Source of all values: a machine-learned model estimating the named method's output, not calculations or measurements. Some random noise has been added.

If you need the pair stabilization energy (energy saved by combining two neutral defects into a neutral complex) for the first-neighbour pair formed by the Sb_W substitutional defect and the iron-on-W substitution in single-layer WSe2, estimated HSE gives 1.3 eV.
Here the interfacial work of separation for an interface holding a sheet density of 1.2e15 hydrogen atoms per cm² between Cu(111) and anti-anatase-type Mo2N(001) (remark: this method has passed no lab check, and failed one on pairs that react) is given by estimated r²SCAN+rVV10 as 2.3 J/m2.
In estimated HSE, the incremental interstitial binding energy associated with the complex formed when one sodium atom in an interstitial position joins a vacancy with one Te on neighbouring lattice sites in α-Ge (remark: all defects neutral) is 1.6 eV.
We report the estimated r²SCAN relaxed adhesion energy (work per area to split the interface, minimized over which surface keeps the impurity) for the Ir(001)/rock salt-type TiN(001) boundary decorated with zirconium at an areal density of 3.7 nm^-2 (remark: not checked against measurements) as 1.29 J/m2.
This section concerns the Cl(i)-Al(i) associate in tetragonal GeO2, whose binding energy (positive if they attract) (between neutral defects) in estimated HSE is 2.43 eV.
The value we adopt for the estimated HSE binding energy (positive if they attract) (between neutral defects) of the (Si_O + Li_i) complex in cubic yttrium(III) oxide (Ia-3) is 3.0 eV.
The work of separation (relaxed separated slabs minus the joined interface, per unit area, with the impurity on its preferred side) for a layer of Al3Sc(111) on a substrate of VSi-terminated A15-type V3Si(001) with hydrogen at a dose of 6.9e14 cm^-2 sandwiched between them (remark: this method has passed no lab check, and failed one on pairs that react), according to estimated r²SCAN+rVV10, is about 2.6 J/m2.
With the estimated r²SCAN+rVV10 functional, the separation energy per unit area (after relaxation, impurity kept on the side that minimizes the energy) for the interface between Ga(010) and rutile-type MgF2(100) containing 13.4 atoms/nm² of fluorine (remark: this method failed a lab check: a work of adhesion's change between two substrates) works out to about 0.6 J/m2.
The segregation energy (minimum dopant energy over interface sites minus its energy within the semiconductor) obtained with estimated r²SCAN for a single carbon interstitial located at the Si(110)/HfGe2 boundary (remark: an idealized interface) is about -2.17 eV.
The estimated HSE value of the interstitial detachment energy (cost of moving the added interstitial far from the cluster, all species neutral) for nickel at an interstitial site trapped by the vacancy-centred Ga2V cluster in Si is 2.5 eV.
What does estimated r²SCAN give for the segregation energy (minimum dopant energy over interface sites minus its energy within the semiconductor) of the C_i defect where TiSb meets SiGe(001) (remark: an idealized interface)? -3.17 eV.
What does estimated HSE give for the binding energy for neutral defects (positive if bound) of a manganese–tantalum defect pair (Mn_Si–Ta_Ge) in zincblende Si0.5Ge0.5 (F-43m, No. 216, an ordered alloy)? 2.7 eV.
In the case of the magnesium-on-Ge substitution at the junction of TaSi2 (CrSi2 type) and Ge(110) (remark: an idealized interface), the segregation energy (energy change on moving the dopant from inside the semiconductor to its most stable interface site) from estimated r²SCAN is -1.4 eV.
We report the estimated r²SCAN+rVV10 relaxed interfacial work of separation for Sn(100) on fluorite-type CoSi2(111) with 1.4e15 atoms/cm² of aluminum between them (remark: this method has passed no lab check, and failed one on pairs that react) as 1.30 J/m2.
The capture energy (drop in energy on adding one neutral interstitial to the neutral cluster) that estimated HSE assigns to diamond-cubic Ge (Fd-3m) containing a single sodium interstitial attached to a vacancy decorated with one Te on adjacent substitutional sites is 1.6 eV.
